Estimates for ideal, clean interfaces

{"compound": "R-3m NaScO2(10-14) on F-43m GaN(110)", "method": "surrogate r2SCAN+rVV10", "ideal work of separation [J m⁻²]": 1.69}
{"compound": "hexagonal Cd(0001) on hexagonal Hf(10-11)", "method": "surrogate r2SCAN+rVV10", "ideal work of separation [J m⁻²]": 2.5}
{"compound": "P63/mmc Tl(10-11) on Fd-3m Bi2Ir2O7(111)", "method": "surrogate r2SCAN+rVV10", "ideal work of separation [J m⁻²]": 1.17}
{"compound": "TiN(001)–rock salt-structured ScN(001) interface", "method": "surrogate r2SCAN+rVV10", "remark": "this method failed its lab check", "ideal work of separation [J m⁻²]": 0.86}
{"compound": "P4/nmm TaMoN(001) on R-3m SrSn2As2(0001)", "method": "surrogate r2SCAN+rVV10", "ideal work of separation [J m⁻²]": 0.81}
{"compound": "hexagonal HfB2(0001) on orthorhombic AlGaN2(100) [wurtzite (11-20)]", "method": "surrogate r2SCAN+rVV10", "remark": "this method failed a lab check: work of separation", "ideal work of separation [J m⁻²]": 3.68}
{"compound": "cubic LaTe(100) on cubic antiperovskite Ca3PN(110)", "method": "surrogate r2SCAN+rVV10", "remark": "this method failed a lab check: work of separation", "ideal work of separation [J m⁻²]": 0.53}
{"compound": "R-3m HgIn(01-12) on Fd-3m PrMg2(110)", "method": "surrogate r2SCAN+rVV10", "ideal work of separation [J m⁻²]": 2.12}
{"compound": "Fm-3m Pd(100) on Pm-3n V3Si(111)", "method": "surrogate r2SCAN+rVV10", "ideal work of separation [J m⁻²]": 4.72}
{"compound": "P42/mnm MoO2(101) on Cmcm YSi(001)", "method": "surrogate r2SCAN+rVV10", "ideal work of separation [J m⁻²]": 2.18}
{"compound": "orthorhombic BaBr2(001) on orthorhombic TlF(100)", "method": "surrogate r2SCAN+rVV10", "ideal work of separation [J m⁻²]": 0.27}
{"compound": "orthorhombic PtGe2(110) on tetragonal ZnSnAs2(110)", "method": "surrogate r2SCAN+rVV10", "remark": "this method failed a lab check: work of separation", "ideal work of separation [J m⁻²]": 0.92}